{"compound": "amorphous Al52Si26Zr12P10 oxide", "method": "ML-r2SCAN+rVV10", "remark": "a learned potential made the glass", "formation energy [eV/atom]": -3.10}
{"compound": "K2UO4", "space_group": "I4/mmm", "method": "ML-r2SCAN", "electronic permittivity": 3.48}
{"compound": "Y7Cu16TaO32", "space_group": "C2, #5", "method": "ML-r2SCAN", "estimated band gap [eV]": 0.20}
{"compound": "MgF2(110) (rutile structure)/RuAl(110) interface", "method": "ML-r2SCAN+rVV10 with HSE06 band edges", "electron barrier [eV]": 2.86}